# Machine-learning estimates

With ML-r²SCAN, we obtain for tetragonal Pt₄Rh₅ (110) (I4/m) a work function of 4.97 eV.
Calculations on glassy Co₀.₇₃B₀.₁₂Si₀.₀₈Y₀.₀₇ with ML-r²SCAN (remark: a learned potential made the glass) yield a density of 7.61 g/cm³.
Calculations on tetragonal ordered TaIrGe₀.₅Si₀.₅ (P-4m2) with ML-r²SCAN yield a formation energy of -0.73 eV per atom.
With ML-r2SCAN+rVV10, we obtain for amorphous As13Se55Te32 (remark: a learned potential made the glass) a density of 4.89 g/cm³.
Calculations on rhombohedral BaNiF₆(10-10) on InSe(0001) [P6₃/mmc], lattice match 2 with ML-r2SCAN+rVV10 with HSE06 band edges yield a valence offset (film less substrate) of -3.56 eV.
With ML-HSE06 on a learned potential's paths, we obtain for Zn vacancy migration in monoclinic ZnSr₂O₃ (C2/c) (ion charge: 2, path: the easiest) a migration barrier of 2.97 eV.
Calculations on amorphous Si85Ti15 oxynitride with 11% N with an ML model of a learned potential yield a density of 2.42 g/cm³.
With ML-r2SCAN+rVV10 with HSE06 band edges, we obtain for NaTaO₃(120) (orthorhombic perovskite structure) covered by Pd(001) an electron barrier of 0.82 eV.
Calculations on tetragonal Ca₄RbAs₂P (P4/mmm) with ML-r2SCAN+rVV10 yield a hole mass of 1.55 m_e.
With ML-r2SCAN+rVV10, we obtain for Si₀.₆₁Al₀.₂₁Sr₀.₁₈O₁.₇₁ glass (remark: a learned potential made the glass) a Young's modulus of 69 GPa.
With ML-r²SCAN, we obtain for tetragonal PtRh₄Co₃ (P4/mmm) a plasma frequency of 5.97 eV.
Calculations on rhombohedral Pd₂Cu₂FeNb₆ (R-3m) with ML-LDA yield a shear modulus of 64 GPa.
With ML-r2SCAN on a learned potential's paths, we obtain for Ge vacancy migration in orthorhombic Nb₂Ge₃Mg (Pmma) (path: the easiest) a migration barrier of 0.46 eV.
Calculations on triclinic In₂K₆NHS₅ (111) (P1) with an ML model of the study of adsorption in HSE06+D4 (starting from r2SCAN's structures) yield an adsorption energy of O by HSE06+D4 of 1.38 eV.
With ML-r²SCAN, we obtain for TaNbSi2N6 (P21/c) a formation energy of -1.15 eV per atom.
With ML-r2SCAN+rVV10 with HSE06 band edges, we obtain for cuprite Cu₂O(111) contacted by β-W(110) (remark: this method failed a lab check) an electron barrier of 0.84 eV.
Calculations on a P vacancy in monoclinic ordered CdAs₁.₅P₀.₅ (C2) with ML-r2SCAN with HSE06 band edges (remark: further charges may be stable) yield a transition level above valence band (+1/0) of 0.88 eV.
Calculations on (Mg,Ho)Ox-inserted amorphous SiO₂/HfO₂ (inserted cations: 50% Mg, 50% Ho) with ML-r²SCAN (remark: a learned potential made the glass; this method failed a lab check; the HfO2 is largely crystalline) yield a threshold shift of -0.335 V.
Calculations on hexagonal barium monotelluride (11-24) (P6₃/mmc) with ML-r²SCAN yield an ionization potential of 4.29 eV.
Calculations on monoclinic Cu₂Ge₃Mo₃Au₄O₁₈ (Cc) with ML-r²SCAN yield a bulk modulus of 78 GPa.
Calculations on B₀.₇₇Zn₀.₂₃O₁.₃₈ glass with ML-r2SCAN+rVV10 (remark: a learned potential made the glass) yield a Young's modulus of 49.6 GPa.
Calculations on hexagonal HfMg₃Se₅ (P6₃/mmc) with ML-r²SCAN yield a formation energy of -1.36 eV per atom.
Calculations on orthorhombic ordered PdGa₀.₅Al₁.₅ (101) (Pcca) with ML-RPBE yield an adsorption energy of C by RPBE of 3.05 eV.
With ML-r²SCAN, we obtain for rhombohedral CuPd₂Lu (R3m) a formation energy of -0.65 eV per atom.
With ML-r2SCAN+rVV10 with HSE06 band edges, we obtain for β-Ag₂MoO₄(110) on SiO₂(100) [P4₁2₁2] a valence offset (film less substrate) of 2.31 eV.
With ML-HSE06, we obtain for triclinic Ga₃V₆Si₃N₄ (P-1) a predicted band gap of 0.00 eV.
With an ML model of a dielectric-dependent hybrid + spin-orbit coupling, we obtain for SrZrO3/PbHfO3 on La0.5Bi0.5Al0.25In0.75O3(001) (remark: this method failed a lab check) a hole barrier from the first layer into the second of -1.25 eV.
Calculations on Mg15ZnS16 (P-42m) with ML-r²SCAN yield an electronic permittivity by r2SCAN of 3.87.
Calculations on the β-In₀.₅Ga₁.₅O₃/β-Al₁.₂₅In₀.₂₅Ga₀.₅O₃ heterojunction, strained to β-Al₀.₅Ga₁.₅O₃ (001) with an ML model of a dielectric-dependent hybrid + spin-orbit coupling (remark: this method failed a lab check) yield a hole barrier from the first layer into the second of 0.40 eV.
With ML-r2SCAN+rVV10, we obtain for Fm-3m CdF2(110) on R-3m RbTbSe2(10-14), fit 2 (remark: this method failed a lab check) a work of separation of 1.09 J/m².
With ML-r2SCAN+rVV10, we obtain for orthorhombic TlRb₃At₄ (Pmma) (temperature: 300) a mean lattice thermal conductivity with one isotope of each element at 300 K by the Boltzmann equation in r2SCAN of 0.38 W/(m K).
Calculations on monoclinic ordered Ga₁.₂Al₀.₈O₃ (C2/m) with ML-r²SCAN yield a predicted band gap of 3.78 eV.